Formula  Method  Remark  Work of separation [J/m²]
film of Pt(111) on LaB6(111)  ML-r2SCAN+rVV10  this method failed a lab check  3.13
film of Cu3Au(111) on TiB(101)  ML-r2SCAN+rVV10  this method failed a lab check  3.24
Rh(111) on Mo-ended Mo2B(001) (CuAl2 structure)  ML-r2SCAN+rVV10  this method failed a lab check  5.85
film of Ce(111) on LaAlO3(11−20)  ML-r2SCAN+rVV10  this method failed a lab check  1.74
film of NiAl(110) on CaWO4(001)  ML-r2SCAN+rVV10  this method failed a lab check  0.51
film of La(001) on PbF2(111)  ML-r2SCAN+rVV10  this method failed a lab check  1.95
film of Cd(0001) on Zr-ended CaZrO3(010)  ML-r2SCAN+rVV10  this method failed a lab check  0.68
film of Al3Sc(111) on B-ended MgB2(10−14)  ML-r2SCAN+rVV10  this method failed a lab check  2.16
film of Ba(110) on YB6(111)  ML-r2SCAN+rVV10  this method failed a lab check  1.38
Ir(111) on Hf-ended SrHfO3(101) (orthorhombic perovskite structure)  ML-r2SCAN+rVV10  this method failed a lab check  1.58
film of Pb(111) on HfSi(210)  ML-r2SCAN+rVV10  this method failed a lab check  1.34
film of CuZn(110) on WO3(−101)  ML-r2SCAN+rVV10  this method failed a lab check  0.63
film of NiAl(110) on Y2Si2O7(110)  ML-r2SCAN+rVV10  this method failed a lab check  0.96
film of Ir(111) on B-ended ReB2(0001)  ML-r2SCAN+rVV10  this method failed a lab check  3.54
film of Cu3Au(111) on V2C(111)  ML-r2SCAN+rVV10  this method failed a lab check  3.02
film of Sn(100) on WO3(−101)  ML-r2SCAN+rVV10  this method failed a lab check  0.49
film of Ga(010) on LiF(001)  ML-r2SCAN+rVV10  this method failed a lab check  0.20
film of Bi(0001) on β-silicon nitride-structured Si3N4(10−10)  ML-r2SCAN+rVV10  this method failed a lab check  0.61
film of Zn(0001) on C-ended W2C(110)  ML-r2SCAN+rVV10  this method failed a lab check  1.76
film of CuAu(101) on LaOBr(001)  ML-r2SCAN+rVV10  this method failed a lab check  0.38
film of V(110) on B-ended ZrB2(0001)  ML-r2SCAN+rVV10  this method failed a lab check  6.59
CuZn(110) on Pd-ended PdCoO2(0001) (delafossite structure)  ML-r2SCAN+rVV10  this method failed a lab check  4.42
Ba(110) on Si3N4(10−10) (α-silicon nitride structure)  ML-r2SCAN+rVV10  this method failed a lab check  2.35
film of W(110) on Pb-ended PbTiO3(100)  ML-r2SCAN+rVV10  this method failed a lab check  1.28
CuPd(110) on V-ended VB2(0001) (aluminium diboride structure)  ML-r2SCAN+rVV10  this method failed a lab check  4.78
film of Pt(111) on ZrN(110)  ML-r2SCAN+rVV10  this method failed a lab check  4.19
film of CuAu(101) on LaB6(111)  ML-r2SCAN+rVV10  this method failed a lab check  1.77
film of NiAl(110) on Al-ended Ti2AlC(0001)  ML-r2SCAN+rVV10  this method failed a lab check  2.91
film of Ca(111) on W-ended W2B(001)  ML-r2SCAN+rVV10  this method failed a lab check  2.38
film of Ag(001) on Mo-ended Mo3Si(110)  ML-r2SCAN+rVV10  this method failed a lab check  2.76
Re(0001) on Zr-ended SrZrO3(010) (orthorhombic perovskite structure)  ML-r2SCAN+rVV10  this method failed a lab check  1.59
Sn(100) on NaF(001) (rock salt structure)  ML-r2SCAN+rVV10  this method failed a lab check  0.25